Calculated results with some random noise added

A vacancy on the carbon site paired with a hydrogen interstitial in 4H-SiC (space group P63mc) was studied in approximate HSE06, where its binding energy (attraction positive) for v_C(+2) + H_i(+1) → v_C–H_i(+3) equals 0.82 eV.
The F_O-Si_Hf pair in hafnon (HfSiO4) was studied in approximate HSE06, where its energy gain upon F_O(+1) + Si_Hf(-1) → F_O–Si_Hf(0) equals 1.63 eV.